ML-r2SCAN gives Tl2BeSnF6 in P1 a mh* of 2.55 mₑ. ML-r2SCAN gives Mg3Ti2O7 in P-1 (remark: without LO-TO splitting) a highest phonon wavenumber at q = 0 (without LO–TO splitting) of 780 cm^-1. ML-r2SCAN predicts that the amorphous ZrO2–Cd interface (remark: a learned potential made the glass; this method failed a lab check) has an effective gate work function φm,eff of 3.86 eV. ML-r2SCAN gives La3Ni2In3 in Cmcm a predicted bandgap energy of 0.00 eV. ML-r2SCAN+U and HSE06 gives Ni2Ga2O5 in C2 a static dielectric constant ε0 of 9.5. ML-r2SCAN+rVV10 with HSE06 band edges predicts that monolayer MoSe2/VS2 (remark: this method failed a lab check) has a Schottky barrier to the conduction band of 1.51 eV. ML-HSE06 on a learned potential's paths predicts that oxygen vacancy hopping in ScTaO4 in P2/c (ion charge: -2, path: the easiest) has a diffusion barrier of 1.17 eV. ML-r2SCAN with HSE06's shift gives a-Te45S55 (at.%) (remark: a learned potential made the glass; this method failed a lab check) a predicted Tauc gap energy ET of 0.78 eV. ML-r2SCAN+rVV10 gives monolayer SnSe/Cu (111) an unrelaxed W_sep of 1.11 J/m². ML-HSE06 gives Si8H8F2CoN2S2 in C2/c a clamped-ion dielectric permittivity ε(∞) of 3.84. an ML model of a dielectric-dependent hybrid + spin-orbit coupling predicts that the junction between ScGaO3 and LaAlxIn1−xO3 (x = 0.5) (substrate: CaZrO3(001)) (remark: this method failed a lab check) has a valence band discontinuity ΔEv (positive if higher in the first layer) of 0.11 eV. ML-r2SCAN+U+rVV10 predicts that CaMn2I6 in P-31m has a mh* of 1.75 mₑ.